Estimates for ideal, clean interfaces

{"formula": "RbAgO(110) [I4/mmm] on a Bi₂Te₃(0001) [R3̄m] substrate", "xc": "surrogate r²SCAN+rVV10", "work of separation [J/m²]": 0.3}
{"formula": "CuMnAs(100) [P4/nmm] on a Li₂CeP₂(101̄1) [P3̄m1] substrate", "xc": "surrogate r²SCAN+rVV10", "remark": "this method failed a lab check: work of separation", "work of separation [J/m²]": 1.2}
{"formula": "ScSi(010) [Cmcm] on a Tm(0001) [P6₃/mmc] substrate", "xc": "surrogate r²SCAN+rVV10", "work of separation [J/m²]": 2.3}
{"formula": "Y₆WO₁₂(112̄0) [R3̄] on a RbLuO₂(101̄4) [R3̄m] substrate", "xc": "surrogate r²SCAN+rVV10", "work of separation [J/m²]": 1.1}
{"formula": "BaMoO₃(100) [Pm3̄m] on a Ru₂B₃(101̄2) [P6₃/mmc] substrate", "xc": "surrogate r²SCAN+rVV10", "work of separation [J/m²]": 2.5}
{"formula": "PtIn₂(110) [Fm3̄m] on a NiGe(001) [Pnma] substrate", "xc": "surrogate r²SCAN+rVV10", "work of separation [J/m²]": 1.9}
{"formula": "Fm-3m TaN(100) on Fm-3m Ni(111)", "xc": "surrogate r²SCAN+rVV10", "work of separation [J/m²]": 3.6}
{"formula": "Ir(111) on HfGeO4(001) (scheelite structure)", "xc": "surrogate r²SCAN+rVV10", "remark": "this method failed a lab check: a work of adhesion's change between two substrates", "work of separation [J/m²]": 1.1}